All values below are estimates from a machine-learned model of what the named method would give, not calculations or measurements. Some random noise has been added.

Note that the ML-estimated HSE06 neutral complex binding energy for the nearest-neighbour pair of an interstitial B atom and the Zr_Ge substitutional defect in Ge is about 1.5 eV.
In the ML-estimated HSE06 description of interstitial Mo bound to a complex of one vacancy and three N on adjoining lattice sites in silicon (remark: all defects neutral), the interstitial-to-cluster binding energy is 1.4 eV.
In this work, the pair dissociation energy (energy needed to split the neutral pair into isolated neutral defects) for an extra Ni atom between lattice sites adjacent to Se at a site normally held by Ge in germanium at the ML-estimated HSE06 level is 0.6 eV.
For a system consisting of a single W interstitial immediately neighbouring the H-on-Si substitution in Si, the ML-estimated HSE06 complex binding energy (sum of the two neutral formation energies minus that of the neutral pair) is 2.65 eV.
Method: ML-estimated HSE06; property: binding energy (separated minus paired, all defects neutral); structure: the nearest-neighbour pair of the W-on-Ge substitution and Cr at an interstitial site in germanium; value: 2.3 eV.
The short answer is that the ML-estimated HSE06 pair binding strength (energy by which the neutral pair lies below its separate neutral constituents) for the Si_Ge substitutional defect in the first coordination shell of a single Zn interstitial in germanium is about 0.2 eV.
Checked the ML-estimated HSE06 neutral binding energy (referenced to the two isolated neutral defects, positive if pairing is favoured) for the 1NN complex of Mn at an interstitial site with the Fe-on-Ge substitution in SiGe and got 1.6 eV.
What does ML-estimated HSE06 give for the neutral complex binding energy of a substitutional S atom in the first coordination shell of B substituting for Si in Si? 1.4 eV.
Our ML-estimated HSE06 estimate of the pair stabilization energy (energy saved by combining two neutral defects into a neutral complex) for the O_i defect and an extra Au atom between lattice sites in adjacent positions in the silicon lattice is 0.5 eV.
ML-estimated HSE06 puts the interstitial detachment energy (cost of moving the added interstitial far from the cluster, all species neutral) for interstitial Pt attached to a monovacancy with four Mg substituted in its first shell in Ge (Fd-3m) at about 3.3 eV.
The ML-estimated HSE06 value of the binding energy for an extra Li atom between lattice sites and one Na atom in an interstitial position in adjacent positions in the SiGe (F-43m) lattice (remark: all defects neutral) is 0.6 eV.
If you need the pairwise binding energy for the nearest-neighbour configuration of one Be atom in place of a host Si atom and As substituting for Si in SiGe, ordered as zinc blende (the real alloy is random) (remark: all defects neutral), ML-estimated HSE06 gives 1.71 eV.
Turning to a defect pair in SiGe (F-43m) with the Nb interstitial next to substitutional Li on the Si site, the ML-estimated HSE06 pair binding energy (energy of the isolated neutral defects minus that of the neutral pair) amounts to 2.6 eV.
ML-estimated HSE06 | the first-neighbour pair formed by a single Te atom replacing Si and a single Pd interstitial in silicon | neutral-pair binding energy | about 0.5 eV
Within the ML-estimated HSE06 approximation, the binding energy (neutral pair relative to its separate neutral parts, positive if bound) for the Pt_Ge substitutional defect paired with Pt occupying one Ge site at nearest-neighbour distance in Ge takes the value about 0.4 eV.
With exchange and correlation described by ML-estimated HSE06, the binding energy (cost of moving the two defects far apart, all species neutral) for substitutional Sb adjacent to an interstitial vanadium atom in silicon is 0.4 eV.
